Estimates, from a fitted model

Each compound, then its ML-estimated bulk modulus [GPa]
FeBrO [Pmmn]: 33
Cl19Cs6KTi3: 13
C2S6Ta: 12
Ga2Se4Sr: 35
PdRu: 240
Cs3F17Ge3La2Te2: 24
Fe4PrSn12: 80
P0.29W0.71Te2: 33
Na2ZnGaF7 [C2/c]: 58
EuMn2Bi2: 35
Ca6O8Ti: 110
Pd2Ti3Te: 130
B2Sr: 100
CuH6S6Si: 20
Cd0.95Ba0.05Cr2Se4: 79
Ti0.96Mn0.04: 110